ML-HSE06 predicts that monoclinic aluminum titanate (C2/m, #12) has a predicted band gap of 4.38 eV. ML-HSE06 gives hexagonal SnGe2Te3S3 (P63/mmc, #194) a predicted band gap of 0.13 eV. ML-HSE06 gives Ca3Ga2Ge3O12 (Ia-3d) a predicted band gap of 5.17 eV. ML-HSE06 gives hexagonal TmCuPb (P63mc, #186) (remark: 4f levels left out) a predicted band gap of 0.00 eV.